{"compound": "RhGeTe", "space_group": "P21, monoclinic", "method": "ML-r2SCAN", "m_h [m0]": 0.48}